Estimated by a model fitted to DFT

| Crystal | Space group | Case | Functional | Result |
|---|---|---|---|---|
| monoclinic ZrO2 | P21/c | W on Zr's site next to interstitial F | ML-predicted HSE06 | E_bind (isolated defects minus complex) for (W_Zr-F_i)^{••} from W_Zr^{••} + F_i^{×} -0.01 eV |
| diamond cubic Si | Fd-3m | H on Si's site next to Sb on Si's site | estimated HSE06 | E_bind (isolated defects minus complex) for neutral pair from neutral constituents 2.02 eV |